Machine-learning estimates, not calculations

## m-HfO2, Ca on Hf's site next to interstitial Be
ML-estimated HSE06 results
binding energy for Ca_Hf(-2) + Be_i(0) → Ca_Hf–Be_i(-2): 0.34 eV

## 4H-SiC (space group P63mc), P_C-V_C complex
estimated HSE06 results
Fermi-level-dependent binding energy at the valence band's top: -0.5 eV

## α-Al2O3 (space group R-3c), Zn occupying one Al site in the first coordination shell of one Re atom in place of a host Al atom
estimated HSE06 results
binding energy associated with Re_Al(0) + Zn_Al(-1) → Re_Al–Zn_Al(-1): 0.12 eV